These calculated values have been blurred a little, so none is exact.

Approximate HSE predicts the metastable Ec − ε(-1/0) for a vacancy of In next to a vacancy of P in zinc-blende InP (F-43m) to be about 0.15 eV.
Within the approximate HSE approximation, the energy of transfer from bulk Si0.25Ge0.75 to bulk germanium for Cl in an interfacial interstitial site of the Ge-on-Si0.25Ge0.75(001) heterostructure (impurity sheet density 1.59×10¹⁴ cm⁻²) (remark: another sort of site lies lower; the alloy is an ordered stand-in) takes the value 0.12 eV.
What does approximate HSE give for the metastable Ec − ε(+5/+6) of Be on Al's site next to C on N's site in wurtzite AlN (P63mc) (remark: Be_Al–C_N(+6) can rearrange into a lower defect; Be_Al–C_N(+6) may not be converged)? about 5.13 eV.
We consider a Mg_Al-Ga_Al pair in alpha-Al2O3 (remark: some electrons of Ga_Al–Mg_Al(-3) may be the host's own), for which the approximate HSE metastable Ec − ε(-3/-2) is about 0.77 eV.
Going by approximate r²SCAN, the upper bound for the barrier height of long-range 3-D migration for Cl migration by the interstitial mechanism in ZrO2 (P21/c, monoclinic, charge +1) (remark: The r2SCAN search in 96 sites also met a path whose top is at only about 1.2 eV) should be about 2.25 eV.
The E(impurity in Ge) − E(impurity in Si) obtained with approximate r²SCAN for Sb in place of Ge or Si at the interface of Ge on Si(111) (1.95×10¹⁴ per cm²) is 0.20 eV.
The interface segregation energy with respect to a bulk-like site in Si0.5Ge0.5 obtained with approximate r²SCAN for Sb substituting for Ge or Si at the Si0.5Ge0.5/Si(110) heterointerface (impurity sheet density 0.6×10¹⁴ cm⁻²) (remark: the alloy is an ordered stand-in) is about 0.03 eV.
This section concerns a Si_N-P_Si pair in β-Si3N4 (remark: P_Si–Si_N(+2) can rearrange into a lower defect; the host may rearrange around P_Si–Si_N(+2); P_Si–Si_N can rearrange into a lower defect), whose metastable ε(+1/+2) − Ev in approximate HSE is 3.2 eV.
For reference, the approximate HSE ε(0/+1) − Ev for B on N's site next to Be on B's site in h-BN (P63/mmc) (remark: B_N–Be_B(+1) may not be converged) is 1.87 eV.
Next is Cu2ZnSnS4(100) deposited on cubic ZnS(100), where approximate r²SCAN+rVV10 with HSE06 band edges puts the hole barrier from Cu2ZnSnS4 into ZnS at about 0.81 eV.
At the approximate HSE level, the E_mig along [0 0 1] for Ag interstitial migration in orthorhombic Si2N2O (Cmc21, charge state 0, unpaired electrons: 1) is about 0.34 eV.
Note on Si(110) contacted by NiSi2, with Zn segregation (remark: this method failed its lab check): Schottky barrier height for electrons with approximate r²SCAN with HSE06 band edges is about 0.85 eV.
Using approximate LDA (Quantum ESPRESSO, on a learned potential's structure), we find that the average segregation energy per defect for the Cu Σ5(210) grain boundary with substitutional S at the tight site is -0.79 eV.
Approximate HSE06 + SOC electron barrier from Si0.46875Ge0.53125 into Si0.625Ge0.375 for the Si1−xGex (x = 0.53125)–Si1−xGex (x = 0.375) heterointerface (substrate: Si0.75Ge0.25(110)): about -0.2 eV.
If you need the segregation energy from bulk Ge for the Ge/Si(110) heterojunction with Tl on an interfacial Ge or Si site (impurity sheet density 0.8×10¹⁴ cm⁻²), approximate r²SCAN gives about 0.02 eV.
Method: approximate r²SCAN; property: interface segregation energy with respect to a bulk-like site in GaN; structure: substitutional As on the N site at the Al0.25Ga0.75N/GaN(0001) interface (impurity sheet density 0.71×10¹⁴ cm⁻²); value: -0.1 eV.
For a system consisting of the Ru (11-21) grain boundary with O at interstitial site 3, the approximate r²SCAN (VASP, on a learned potential's structure, cutoff ev: 450, mesh ang: 32, semicore: True) average segregation energy per defect is -0.52 eV.
